These calculated values have been blurred a little, so none is exact

{"compound": "alpha-GaN", "system": "Ca replacing a Ga atom beside substitutional B on the Ga sublattice", "method": "approximate HSE06", "depth of the +1/0 level below the CBM [eV]": 3.22}
{"compound": "alpha-quartz SiO2", "space_group": "P3221", "system": "complex of a Hf atom occupying a Si site and a F_i interstitial", "method": "approximate HSE06", "remark": "the host may rearrange around Hf_Si–F_i(0); Hf_Si–F_i can rearrange into a lower defect", "transition level above valence band (0/-1) [eV]": 2.28}
{"compound": "4H-SiC", "system": "Al substituting for Si and a single Al atom replacing Si on neighbouring sites", "method": "approximate HSE06", "energy of the 0/-1 transition above the valence band top [eV]": -0.14}
{"compound": "beta-Ga2O3", "space_group": "C2/m", "system": "Mg occupying one Ga site in the first coordination shell of Mg on the Ga sublattice", "method": "approximate HSE06", "location of ε(+1/0) above the valence band edge [eV]": 0.47}
{"compound": "diamond", "system": "C at an interstitial site paired with N substituting for C at nearest-neighbour distance", "method": "approximate HSE06", "location of ε(+1/0) above the valence band edge [eV]": 0.79}
{"compound": "α-Al2O3", "system": "Ca_Al-Ti_Al complex", "method": "approximate HSE06", "binding energy (positive if they attract) (Ca_Al(-1) + Ti_Al(0) → Ca_Al–Ti_Al(-1)) [eV]": 0.01}
{"compound": "monoclinic HfO2", "space_group": "P21/c", "system": "nearest-neighbor pair of a missing O atom and Sc in place of one Hf atom", "method": "approximate HSE06", "stabilization energy of the pair in Sc_Hf(0) + v_O(+2) → Sc_Hf–v_O(+2) [eV]": 0.23}
{"compound": "silicon", "system": "Ga_Si-V_Si pair", "method": "approximate HSE06", "binding energy (positive if they attract) (Fermi level at mid-gap) [eV]": 1.05}
{"compound": "BN", "space_group": "F-43m", "system": "C_B-C_N pair", "method": "approximate HSE06", "binding energy associated with C_B(+1) + C_N(0) → C_B–C_N(+1) [eV]": 1.57}
{"compound": "w-AlN", "system": "Be at an Al site paired with a H interstitial", "method": "approximate HSE06", "reaction energy gain for Be_Al(-1) + H_i(+1) → Be_Al–H_i(0) [eV]": 2.03}
{"compound": "monoclinic ZrO2", "system": "nearest-neighbor pair of titanium on the zirconium site and substitutional magnesium on the zirconium sublattice", "method": "approximate HSE06", "-2/-3 thermodynamic level (from VBM) [eV]": 4.27}
{"compound": "beta-Si3N4", "space_group": "P63/m", "system": "C atom occupying a Si site next to a vacancy on the Si site", "method": "approximate HSE06", "remark": "the host may rearrange around C_Si–v_Si(-2); C_Si–v_Si can rearrange into a lower defect; v_Si can rearrange into a lower defect", "binding energy of the pair in charge state -2 [eV]": 1.5}